# Machine-learning estimates for known or invented materials

According to ML-r2SCAN+rVV10, melt-quenched amorphous Si-Zr-O-N (cation ratio Si:Zr = 90:10, N/(N+O) = 0.41) (remark: a learned potential made the glass) has a formation energy relative to the pure elements of -2.1 eV per atom.
At the ML-r2SCAN+rVV10 level, (SiO2)0.7(B2O3)0.111(MgO)0.1(GeO2)0.089 glass (remark: a learned potential made the glass) shows a formation energy relative to the pure elements of -2.8 eV per atom.
According to ML-r2SCAN+rVV10, AgMg(110) on Ta-ended Ta2B(001) (CuAl2 structure) (remark: this method failed a lab check) has a work of separation (WoS) of 3.0 J/m2.
At the ML-DFT (r2SCAN) level, MnK2S3 (C2/m) shows a conduction-band effective mass of 3 m_0.
According to ML-DFT (r2SCAN), an isolated Ga solute atom in Th (P63/mmc) has an enthalpy of solution from the pure element of -0.7 eV.
According to ML-DFT (r2SCAN), a neutral Y vacancy in Y5Ir2 (C2/c) (Y-rich) has an E_form of 2.3 eV.
According to ML-r2SCAN+rVV10 with HSE06 band edges, tetragonal MgGeP2(001) deposited on cubic AlP(110) has an Ev(film) - Ev(substrate) of 0.5 eV.
According to ML-DFT (r2SCAN), AlPt2Sr2 (Immm) has a ΔEf of -0.9 eV per atom.
At the ML-DFT (r2SCAN) level, the Al–As exchange defect in SnAlAsO4 (Pmc21) (charge: 0) shows a close anti-site pair energy of 2.2 eV.
According to ML-hybrid DFT (HSE06), VGdOSe2 (I4/mmm) has a predicted E_gap of 0.0 eV.
According to ML-r2SCAN+U, PdCrSnO6 (P42nm) (remark: without LO-TO splitting) has a highest optical phonon frequency at Γ of 752 cm-1.
According to ML-r2SCAN with hybrid band edges, the amorphous Nb0.9Zr0.1O2.45/1L-WS2 interface (remark: a learned potential made the glass; this method failed a lab check) has an Ec(insulator) - Ec(semiconductor) of 0.0 eV.
At the ML-DFT (r2SCAN) level, Nb32Te37Se31 glass (remark: a learned potential made the glass) shows a low-frequency dielectric constant of 19.
At the ML-DFT (r2SCAN) level, Pd9TiMg2 (P-3m1) shows a ΔEf of -0.5 eV per atom.
According to ML-DFT (r2SCAN), a (001) slab of CaPoS3 (Pnma) has a valence band maximum below the vacuum level of 6.0 eV.
According to ML-DFT (r2SCAN), SnGaSrH (P3m1) (remark: without LO-TO splitting) has a highest optical phonon frequency at Γ of 1252 cm-1.
According to ML-r2SCAN+rVV10 with HSE06 band edges, rhombohedral Ba2BiSbO6(10-14) deposited on hexagonal GaS(0001) has an Ev(film) - Ev(substrate) of 0.5 eV.
According to ML-r2SCAN+rVV10, Lu32Ge22Se46 glass (remark: a learned potential made the glass) has an elastic modulus (E) of 51 GPa.
According to ML-DFT (r2SCAN), a (101) slab of TiAs2O7 (C2) has a specific surface energy of 0.8 J/m2.
At the ML-DFT (r2SCAN) level, a (101) slab of Al2Ga2MgO7 (P21/m) shows a valence band maximum below the vacuum level of 6.9 eV.
At the ML-r2SCAN with HSE06 band edges level, the point defect Va_{Al} in AlRhFeZr (F-43m) (remark: further charges may be stable) shows a (+/0) donor level above the valence band of 0.3 eV.
According to ML-DFT (r2SCAN), SnC4O4 (P3m1) has an ε∞ (r2SCAN) of 3.7.
At the ML-DFT (r2SCAN) level, an isolated La solute atom in A15 W shows an enthalpy of solution from the pure element of 5.2 eV.
According to ML-r2SCAN, quasi-harmonic to first order, Nb3SiSn8Rh2 (Pm-3n) has a mean linear thermal expansion coefficient at 300 K from r2SCAN of 10 ppm/°C.
At the ML-r2SCAN with HSE06's shift level, Si0.5Ge0.32Y0.18O1.296N0.409 glass (remark: a learned potential made the glass; this method failed a lab check) shows a predicted Tauc gap of 4.6 eV.
According to ML-r2SCAN+rVV10, an orthorhombic SrRuO3(100)/orthorhombic SrN6(011) junction (remark: this method failed a lab check) has a work of interfacial separation of 1.2 J/m2.
At the ML-DFT (r2SCAN) level, Cd2SeTe(001) contacted by ZrSi shows an interfacial energy of 0.3 J/m2.
At the ML-HSE06 with spin–orbit coupling level, the GaP0.625Sb0.375/InP interface grown on InP(001) (remark: this method failed a lab check) shows an Ec(second layer) - Ec(first layer) of -0.3 eV.
At the ML-RPBE level, a (10-17) slab of NbTi5ScN7 (R-3m) shows an adsorption energy of atomic nitrogen at the GGA-RPBE level of 0.3 eV.
At the ML-r2SCAN with HSE06 band edges level, the point defect Te_{O} in Be2TeO (I-42d) (under the most favorable growth conditions for the defect) (remark: further charges may be stable) shows a formation energy (EF = Eg/2) of 3.6 eV.
According to an ML model of the study of a defect (r2SCAN, against HSE06's band edges), Zn on Al's site in Ga7AlAs8 (F-43m) (remark: further charges may be stable) has a defect formation energy E_f (EF at midgap, most favorable chemical potentials) of -0.2 eV.
According to ML-HSE06 with spin–orbit coupling, In0.5Al0.5P/In0.625Ga0.375P on In0.625Ga0.375P(001) (remark: this method failed a lab check) has an Ev(first layer) - Ev(second layer) of -0.3 eV.